Machine-learning estimates for possibly hypothetical materials:

Within ML-r2SCAN meta-GGA, Ca8Sb (space group I4/mmm) is found to have a predicted band gap of 0.00 eV.
orthorhombic Ra₂InSb₂F (space group P2₁2₁2₁, #19) was studied in ML-r2SCAN+rVV10 (remark: without LO-TO splitting), where its highest zone-center phonon frequency equals 236 cm⁻¹.
triclinic Ti₁₆FeSn₃O₄₀ (space group P1, #1) was studied in ML-r2SCAN meta-GGA, where its predicted band gap equals 0.82 eV.
Within ML-r2SCAN meta-GGA, CsGaAl4S8 (space group I-4) is found to have a shear modulus of 18.9 GPa.